Approximate values from a learned model for materials that may not exist.

We ran ML-r2SCAN + spin-orbit coupling on K$_{4}$Hf$_{2}$(O$_{2}$)F$_{10}$ (#12) and found that its r2SCAN band gap with spin-orbit coupling is 4.65 eV.

We ran ML-r2SCAN+rVV10 with HSE06 band edges on fcc Pt(100) on a tetragonal Cu$_{2}$WS$_{4}$(001) substrate (remark: this method failed a lab check) and found that its hole barrier height is 1.35 eV.

When NaRaAlH6 (F-43m) is calculated with ML-r2SCAN, the bandgap (r2SCAN, SOC not included) is 2.98 eV.

We ran ML-r2SCAN on La$_{2}$ZnO$_{4}$ (#64) and found that its predicted fundamental gap including spin–orbit effects is 2.15 eV.